Surrogate-model predictions for materials that may not exist.

Formula, Method, Remark, Static dielectric constant
"amorphous zinc gallium indium oxide (Ga/(Zn+Ga+In) = 0.43, In/(Zn+Ga+In) = 0.08)", ML-r2SCAN, a learned potential made the glass, 12.4